Crystal & Symmetry & Theory & Small-sphere absorption in water over the 700–1350 nm range [μm²/μm³] \\
\hline
DyMgAlB$_{5}$ & Pmm2 & ML-r2SCAN & 6.93 \\
ScNi$_{4}$Pd & F$\bar{4}$3m & ML-r2SCAN & 3.76 \\
SrPt2 & Fd-3m & ML-r2SCAN & 4.87 \\
TiPdSi & Pnma & ML-r2SCAN & 3.64 \\
Mn$_{3}$FeSn$_{9}$Au$_{3}$ & P1 & ML-r2SCAN & 3.40 \\
YNi$_{2}$P$_{2}$ & I4/mcm & ML-r2SCAN & 6.52 \\
Y$_{24}$Ni$_{8}$PdPt$_{7}$ & R$\bar{3}$m & ML-r2SCAN & 5.89 \\
Hf$_{6}$CoAs$_{2}$ & P$\bar{6}$2m & ML-r2SCAN & 4.36 \\